Predictions of a model fitted to DFT for known or invented materials (not simulated directly):

compound, space group, case, theory, remark, result
AsHI4, P21/c, "I/H site exchange, charge: 0", ML-r²SCAN+rVV10, -, total energy change on exchanging the positions of two nearby atoms 2.12 eV
Th5Si6Ge4Ir10, P4/nmm, -, ML-DFT-r2SCAN, -, enthalpy of formation -1.01 eV/atom
Na2CuP, Pnma, vacant phosphorus site, ML-DD-RSH-CAM, further charges may be stable, ε(+/0) − Ev 1.50 eV
CaMn2S4, P21/m, "phosphorus replacing sulfur, at the allowed chemical potentials that minimize its formation energy", ML-r²SCAN with HSE06 band edges, further charges may be stable, formation energy with the Fermi level at midgap 1.63 eV
Mn2O(PO4), P-1, -, ML-DFT-HSE06, -, optical permittivity ε_opt 3.92
Zn0.5625Mg0.4375Se0.0625Te0.9375/Cd0.5Hg0.5Se heterojunction grown on In0.5Al0.5As(001), -, -, ML-HSE06 + SOC, this method failed a lab check, conduction band offset ΔEc (positive if lower in Zn0.5625Mg0.4375Se0.0625Te0.9375) -1.58 eV
NbB2 (11-20) contact to RbCl (100), -, -, ML-r²SCAN+rVV10 with HSE06 band edges, this method failed a lab check, Ec − EF at the interface 1.89 eV
As4O4BrF3, Pm, -, ML-r²SCAN+rVV10, -, incompressibility 15.0 GPa
Sc2MgZn2 (210) surface, P4/mbm, -, ML-DFT-r2SCAN, -, E_vac − EF 3.75 eV
Y2(CN2)3, R-3c, silicon replacing nitrogen, ML-DFT-HSE06, further charges may be stable, ε(+/0) − Ev 2.59 eV
RbBaSrH3S, Pc, -, ML-DFT-HSE06, -, estimated E_gap 3.83 eV
LaPd6Sn, P4/mmm, -, ML-DFT-r2SCAN, -, ħω_p 3.51 eV
Cd0.75Mg0.25S0.9375Te0.0625/Al0.625Ga0.375As0.625Sb0.375 heterojunction grown on AlSb(001), -, -, ML-HSE06 + SOC, this method failed a lab check, conduction band offset ΔEc (positive if lower in Cd0.75Mg0.25S0.9375Te0.0625) 0.52 eV
TiIrO4, Pc, -, ML-DFT-r2SCAN, -, incompressibility 250 GPa
Y6GeSe2S3, C2/m, -, ML-DFT-r2SCAN, -, ħω_p 4.08 eV
Ba2Sr2BiSbS, I4mm, -, ML-r²SCAN and r²SCAN+rVV10, -, optical permittivity ε_opt 8.5
KAg2MnCl6, P1, -, ML-DFT-HSE06, -, estimated E_gap 0.31 eV
Hf0.73Ba0.27O0.79N0.62 glass, -, -, ML-DFT-r2SCAN, a learned potential made the glass, static relative permittivity 19.1
C, P63/mmc, dilute-limit Rh incorporation, ML-r²SCAN+rVV10, -, heat of solution ΔH_sol from the pure element 5.53 eV
RbBi2Cl7, Cmmm, -, ML-r²SCAN+rVV10, -, average electron effective mass 0.38 m0
amorphous Al51Si49 oxynitride with 34% N, -, -, ML-DFT-r2SCAN, a learned potential made the glass, formation energy -2.31 eV/atom
In2GeBi2Se7, P4/mmm, -, "ML-r²SCAN+rVV10, without spin-orbit coupling, averaged at 300 K, over all directions", -, average hole effective mass 0.55 m0
"In2O3-CaO-Ga2O3 glass (33.1 mol% In2O3 and 7.7 mol% Ga2O3, balance CaO)", -, -, ML-r²SCAN+rVV10, a learned potential made the glass, Young modulus 89 GPa
NaLiAuBr5, P1, -, ML-r²SCAN+rVV10, -, average electron effective mass 2.00 m0
Pt2Ga, P-3m1, -, ML-DFT-r2SCAN, -, shear modulus μ 59 GPa
Sr2Co2O7 (111) surface, Fd-3m, -, ML-RPBE, -, DFT (RPBE) adsorption energy for Cl* -0.11 eV
Ni (100)/1L antimonene junction, -, -, ML-r²SCAN+rVV10, -, ideal work of separation (unrelaxed) 1.97 J/m2
CeTh3O8, C2/m, -, ML-r²SCANh, without LO-TO splitting, ω_max(Γ) 579 1/cm
TaO2 (001) surface, Pnma, -, ML-DFT-r2SCAN, -, E_vac − EF 4.38 eV
Bi3Tc on amorphous HfO2, -, -, ML-DFT-r2SCAN, a learned potential made the glass, work of separation W_sep without relaxation 0.17 J/m2
Na2Al4AsP6, Pc, -, an ML model of an optimally tuned hybrid with spin-orbit coupling, -, estimated E_gap 1.52 eV
Cr3Si4O12, P-1, -, ML-r²SCAN+U, -, incompressibility 60 GPa